Machine-learning estimates, not calculations

According to ML-predicted HSE, a boron atom occupying a silicon lattice site adjacent to an antimony atom occupying a carbon lattice site in 4H-silicon carbide (remark: shallow levels aren't counted) has a donor ionization energy (0/+) of 2.47 eV.
According to ML-HSE, an arsenic atom occupying an oxygen lattice site adjacent to a niobium atom occupying a hafnium lattice site in monoclinic hafnium oxide (remark: shallow levels aren't counted) has a (6+/8+) transition level above the valence band of 0.74 eV.
According to surrogate HSE, a selenium atom occupying an oxygen lattice site adjacent to a zirconium atom occupying a gallium lattice site in β-gallium oxide [C2/m, no. 12] has a pair binding energy (Fermi energy at the conduction band edge, energy released on pairing) of -0.38 eV.
At the surrogate r²SCAN level, Pd_i diffusion in zincblende zinc selenide (+1 charge state) shows a migration barrier of 0.24 eV.